Calculated results with some random noise added

At the approximate HSE06 level, P on Si's site next to interstitial O in diamond cubic Si (Fd-3m) shows a complex binding energy for P_Si[+] + O_i[0] ⇌ (P_Si–O_i)[+] (energy cost of separating the pair) of -0.17 eV.

At the approximate HSE06 level, the Al-Al pair (Al_Zn–Al_Zn) in ZnTe (F-43m) shows a complex binding energy for E_F at the VBM (energy cost of separating the pair) of -0.41 eV.

At the approximate HSE06 level, the H-vacancy pair (H_i–V_Hf) in o-HfO2 (Pca21) (remark: v_Hf can rearrange into a lower defect) shows a complex binding energy for V_Hf[2-] + H_i[+] ⇌ (V_Hf–H_i)[-] (energy cost of separating the pair) of 2.23 eV.

According to approximate HSE06, Y on Al's site next to Zr on Al's site in wurtzite AlN (P63mc) has a complex binding energy for neutral pair from neutral constituents (energy cost of separating the pair) of 0.35 eV.

According to approximate HSE06, the vacancy-W pair (V_Hf–W_Hf) in ordered Hf0.5Zr0.5O2 (Pc) (an ordered alloy) (remark: W_Hf–v_Hf can rearrange into a lower defect; v_Hf(0) can rearrange into a lower defect; the host may rearrange around v_Hf(0); v_Hf can rearrange into a lower defect; a level of W_Hf–v_Hf may be missing) has a complex binding energy for neutral pair from neutral constituents (energy cost of separating the pair) of 3.67 eV.

According to approximate HSE06, As on Si's site next to Ga on Si's site in zinc-blende SiGe (F-43m) (an ordered alloy) (remark: As_Si–Ga_Si(0) can rearrange into a lower defect) has a complex binding energy for E_F at midgap (energy cost of separating the pair) of 0.45 eV.

At the approximate HSE06 level, the C-Be pair (C_B–Be_B) in c-BN shows a complex binding energy for Be_B[-] + C_B[-] ⇌ (Be_B–C_B)[2-] (energy cost of separating the pair) of -0.41 eV.

According to approximate HSE06, the Y-F pair (Y_Ti–F_O) in anatase TiO2 has a complex binding energy for F_O[+] + Y_Ti[-] ⇌ (F_O–Y_Ti)[0] (energy cost of separating the pair) of 0.66 eV.

According to approximate HSE06, the Si-Ge pair (Si_N–Ge_Si) in β-Si3N4 (remark: some electrons of Ge_Si–Si_N(-3) may be the host's own; Ge_Si–Si_N can rearrange into a lower defect) has a complex binding energy for Ge_Si[2-] + Si_N[-] ⇌ (Ge_Si–Si_N)[3-] (energy cost of separating the pair) of 1.31 eV.

At the approximate HSE06 level, the H-O pair (H_i–O_P) in cubic InP (F-43m) (remark: O_P–H_i(0) has rearranged away from the named sites) shows a complex binding energy for O_P[0] + H_i[+] + e⁻ ⇌ (O_P–H_i)[0] (energy cost of separating the pair) of 2.02 eV.

According to approximate HSE06, the Li-C pair (Li_i–C_O) in monoclinic Ga2O3 (remark: C_O–Li_i(+5) may not be converged; the host may rearrange around C_O–Li_i(+5); C_O(+5) may not be converged) has a complex binding energy for Fermi level at the host's own trapped hole's level (energy cost of separating the pair) of -1.88 eV.

At the approximate HSE06 level, the vacancy-O pair (V_Al–O_As) in B3 AlAs (remark: v_Al can rearrange into a lower defect) shows a complex binding energy for O_As[+] + V_Al[3-] ⇌ (O_As–V_Al)[2-] (energy cost of separating the pair) of 2.67 eV.

According to approximate HSE06, Hf on Si's site next to Zr on Si's site in alpha-quartz SiO2 (P3221) has a complex binding energy for Hf_Si[0] + Zr_Si[0] + h⁺ ⇌ (Hf_Si–Zr_Si)[+] (energy cost of separating the pair) of 0.74 eV.

According to approximate HSE06, the N-N pair (N_O–N_O) in hexagonal La2O3 (remark: the host may rearrange around N_O–N_O(+8); N_O–N_O(+8) may not be converged; N_O(+4) may not be converged; a level of N_O–N_O may be missing) has a complex binding energy for N_O[4+] + N_O[4+] ⇌ (N_O–N_O)[8+] (energy cost of separating the pair) of -1.34 eV.

According to approximate HSE06, the vacancy-Te pair (V_Ga–Te_Sb) in zinc-blende GaSb has a complex binding energy for Te_Sb[+] + V_Ga[3-] ⇌ (Te_Sb–V_Ga)[2-] (energy cost of separating the pair) of 1.36 eV.

According to approximate HSE06, Al on In's site next to C on O's site in bixbyite In2O3 (Ia-3) has a complex binding energy for Al_In[0] + C_O[2+] ⇌ (Al_In–C_O)[2+] (energy cost of separating the pair) of 1.06 eV.

According to approximate HSE06, the vacancy-In pair (V_Ga–In_Ga) in zinc-blende GaAs (F-43m) (remark: In_Ga–v_Ga can rearrange into a lower defect; v_Ga can rearrange into a lower defect) has a complex binding energy for In_Ga[0] + V_Ga[0] ⇌ (In_Ga–V_Ga)[0] (energy cost of separating the pair) of -0.37 eV.

According to approximate HSE06, the vacancy-Ca pair (V_La–Ca_La) in rhombohedral perovskite LaAlO3 (remark: the host may rearrange around Ca_La–v_La(0)) has a complex binding energy for Ca_La[0] + V_La[0] ⇌ (Ca_La–V_La)[0] (energy cost of separating the pair) of 1.42 eV.

At the approximate HSE06 level, C on Al's site next to Ge on Al's site in α-Al2O3 (R-3c) (remark: C_Al–Ge_Al(-6) has rearranged away from the named sites; some electrons of C_Al–Ge_Al(-6) may be the host's own; C_Al–Ge_Al(-6) may not be converged; the host may rearrange around C_Al(-3); some electrons of Ge_Al(-3) may be the host's own) shows a complex binding energy for C_Al[3-] + Ge_Al[3-] ⇌ (C_Al–Ge_Al)[6-] (energy cost of separating the pair) of 1.93 eV.

According to approximate HSE06, the F-Si pair (F_i–Si_Ga) in InGaZnO4 (P2/m) (an ordered alloy) (remark: Si_Ga–F_i(0) can rearrange into a lower defect; Si_Ga–F_i can rearrange into a lower defect; F_i can rearrange into a lower defect) has a complex binding energy for E_F at the CBM (energy cost of separating the pair) of 0.09 eV.

According to approximate HSE06, the N-Li pair (N_Se–Li_Zn) in cubic ZnSe has a complex binding energy for Li_Zn[-] + N_Se[-] ⇌ (Li_Zn–N_Se)[2-] (energy cost of separating the pair) of -0.94 eV.

At the approximate HSE06 level, the Te-Si pair (Te_P–Si_Ga) in zinc-blende GaP (F-43m) shows a complex binding energy for Si_Ga[+] + Te_P[+] + 2 e⁻ ⇌ (Si_Ga–Te_P)[0] (energy cost of separating the pair) of 1.05 eV.

At the approximate HSE06 level, the H-N pair (H_i–N_S) in molybdenite (MoS2) (P63/mmc) shows a complex binding energy for N_S[-] + H_i[+] ⇌ (N_S–H_i)[0] (energy cost of separating the pair) of 2.92 eV.

According to approximate HSE06, the Cl-Al pair (Cl_S–Al_Zn) in zinc-blende ZnS (remark: the host may rearrange around Al_Zn–Cl_S(0)) has a complex binding energy for E_F at the CBM (energy cost of separating the pair) of 0.56 eV.

At the approximate HSE06 level, the vacancy-F pair (V_O–F_O) in ZrSiO4 (I41/amd) shows a complex binding energy for F_O[+] + V_O[2+] ⇌ (F_O–V_O)[3+] (energy cost of separating the pair) of 0.6 eV.

According to approximate HSE06, the Sn-Sn pair (Sn_C–Sn_C) in cubic diamond (C) (remark: Sn_C–Sn_C(+2) may not be converged) has a complex binding energy for Sn_C[0] + Sn_C[0] + 2 h⁺ ⇌ (Sn_C–Sn_C)[2+] (energy cost of separating the pair) of -1.15 eV.

According to approximate HSE06, the C-Sc pair (C_i–Sc_Si) in 4H-SiC has a complex binding energy for Sc_Si[-] + C_i[2+] ⇌ (Sc_Si–C_i)[+] (energy cost of separating the pair) of 1.22 eV.

At the approximate HSE06 level, the O-Al pair (O_N–Al_Ga) in wurtzite GaN (P63mc) shows a complex binding energy for neutral pair from neutral constituents (energy cost of separating the pair) of 0.14 eV.

According to approximate HSE06, the Be-Be pair (Be_Ga–Be_Ga) in CuAu-I ordered In0.5Ga0.5As (an ordered alloy) (remark: Be_Ga–Be_Ga(-2) can rearrange into a lower defect) has a complex binding energy for neutral pair from neutral constituents (energy cost of separating the pair) of -0.03 eV.

According to approximate HSE06, the Ga-Ca pair (Ga_Zr–Ca_Zr) in m-ZrO2 (remark: the host may rearrange around Ca_Zr–Ga_Zr(+1); a lower state of Ca_Zr–Ga_Zr(+1) may be missing; the host may rearrange around Ca_Zr(0); the host may rearrange around Ga_Zr(+1)) has a complex binding energy for Ca_Zr[0] + Ga_Zr[+] ⇌ (Ca_Zr–Ga_Zr)[+] (energy cost of separating the pair) of 1.12 eV.

According to approximate HSE06, the Si-As pair (Si_B–As_B) in c-BAs has a complex binding energy for As_B[0] + Si_B[+] + e⁻ ⇌ (As_B–Si_B)[0] (energy cost of separating the pair) of 0.35 eV.

According to approximate HSE06, Cl on Se's site next to Re on W's site in 2H-WSe2 (P63/mmc) (remark: the donor level of Re_W is probably too deep) has a complex binding energy for neutral pair from neutral constituents (energy cost of separating the pair) of 0.2 eV.